| Crystal | Space group | Method | ε_elec from r2SCAN |
|---|---|---|---|
| AlRbCO4 | Pna21, No. 33 | ML-r2SCAN meta-GGA | 2.32 |